Formula, Space group, Case, Method, Remark, Result
TaTi4Pt2C, P-3m1, (0001) surface, ML-r2SCAN, -, surface energy 2.09 J/m²
"glassy Se-As-Ti (39 at.% As and 19 at.% Ti, balance Se)", -, -, ML-r2SCAN+rVV10, a learned potential made the glass, Young's modulus 28.4 GPa
Na2Si2O5, Pbam, "(100) surface, from the bulk band edges", ML-r2SCAN, -, ionization energy 5.70 eV
MnFe2Ir3, "P-3m1, trigonal", -, ML-r2SCAN, -, shear modulus 124 GPa
Y2Mg10CuSi, "P4/nmm, tetragonal", -, ML-r2SCAN, -, formation energy -0.12 eV per atom
Pd5B2 on ZnTe(110), -, -, ML-r2SCAN with HSE06 band edges, this method failed a lab check, electron barrier 1.15 eV
fcc platinum, -, dilute Ge dopant, ML-r2SCAN, -, heat of solution from its element -0.72 eV
CoAl(110) on KTaO3(110) (cubic perovskite structure), -, -, ML-r2SCAN+rVV10, this method failed a lab check, work of separation 1.14 J/m²
Tl2SnAs4, P21/c, (12-1) surface, ML-r2SCAN+rVV10, -, surface energy 0.40 J/m²
MgGa2/6H-SiC (000-1), -, -, ML-r2SCAN with HSE06 band edges, this method failed a lab check, electron barrier 1.52 eV
LaIn0.5Y0.5O3/NaSbO3 on PbHf0.75Ti0.25O3(001), -, -, an ML model of a dielectric-dependent hybrid + SOC, this method failed a lab check, electron barrier from the first layer into the second -4.04 eV
amorphous Si84Y13Al3 oxynitride with 38% N, -, -, ML-r2SCAN, a learned potential made the glass, formation energy -2.23 eV/atom